Crystal  Space group  Functional  Remark  Result
monoclinic Zn2Mg2TeSe3  C2/c, monoclinic  ML-r²SCAN+rVV10  -  K_0 52 GPa
PbSnO3/BaGeO3 on BiScO3(001)  -  an ML model of a dielectric-dependent hybrid+SOC  this method failed a lab check  valence band lineup (PbSnO3 measured from BaGeO3) 0.43 eV